We used a machine-learned model to estimate what the named method would give for every value below; these are not calculations or measurements. Some random noise has been added.

Note that the ML-estimated r2SCAN+rVV10 relaxed separation work (lower of the values for leaving the impurity on the film or on the substrate) for a film of Cu(001) on fluorite-type CaF2(111) with an amount of Ti equivalent to 0.58 ML at the interface (remark: this method failed a lab check: a work of adhesion's change between two substrates) is 1.4 J/m2.
Using ML-estimated r2SCAN+rVV10, we find that the work of separation after relaxation for CoAl(110) on Mo-ended Mo3Si(001) (A15 structure) with N at a dose of 8.4e14 cm^-2 trapped beneath the film (remark: this method has passed no lab check, and failed one on pairs that react) is 2.83 J/m2.
For Pd(001) in contact with PtCoO2(11-20) (delafossite structure) across an interface containing S at 12.7 atoms per nm² (remark: this method has passed no lab check, and failed one on pairs that react), we find the ML-estimated r2SCAN+rVV10 interfacial work of separation to be 1.5 J/m².
System: Ti(0001) in contact with HfC(001) (rock salt structure) across an interface containing H at 0.27 monolayer coverage (remark: not checked against measurements); functional: ML-estimated r2SCAN; relaxed separation energy per unit area: about 2.7 J/m2.
As for Pb(001) on NiSi(011) (MnP structure) with 8.1 atoms/nm² of B between them (remark: not checked against measurements), the relaxed work of separation (cost per unit area of detaching the film, with the impurity on the more favourable face) with ML-estimated r2SCAN comes out at 0.7 J/m².
In ML-estimated r2SCAN, the relaxed work of adhesion associated with Sr-ended orthorhombic perovskite-type SrHfO3(010) covered first with 7.5e14 atoms/cm² of C and then with Ag(001) (remark: not checked against measurements) is about 0.6 J/m².
